formula  theory  band offset VBM(TlCl) − VBM(Y$_2$SiO$_5$) [eV]
Pm-3m TlCl(110) on C2/c Y2SiO5(20-1)  ML-r²SCAN+rVV10 with HSE06 band edges  1.35